Estimated by a model fitted to DFT

hafnia (space group Pca2$_{1}$), W–W defect pair (WHf–WHf) | estimated DFT-HSE06 (remark: shallow levels aren't counted) | (2+/+) defect level above the top of the valence band 3.34 eV
diamond cubic Si (space group Fd-3m), interstitial C next to interstitial Si | surrogate DFT-HSE06 | complex binding energy (($\mathrm{C_{i}}$-$\mathrm{Si_{i}}$)$^{0}$ from $\mathrm{C_{i}}^{0}$ + $\mathrm{Si_{i}}^{0}$, positive = bound) 3.27 eV
zinc-blende ZnSe, vacancy-assisted diffusion of substitutional As on Se sites, q=+3 | estimated DFT-r2SCAN | migration barrier 1.52 eV
GeO2 (space group P3121), B migration by the interstitial mechanism, α-quartz, charge 0 | ML-DFT-r2SCAN | migration barrier 1.97 eV
β-silicon nitride, interstitial Re ($\mathrm{Re_{i}}$) diffusion, q=+1 | surrogate DFT-r2SCAN | migration barrier 1.09 eV
AlN (space group P63mc), Mn migration by the vacancy mechanism, wurtzite, on Al's site, paired with a vacancy of Al, charge -2 | estimated DFT-r2SCAN | migration barrier 2.6 eV
fcc iridium, interstitial He ($\mathrm{He_{i}}$) diffusion | estimated DFT-r2SCAN | migration barrier 0.42 eV
WSe2 (space group P63/mmc), Au migration by the interstitial mechanism, bulk 2H, charge -1 | surrogate DFT-r2SCAN | migration barrier 1.24 eV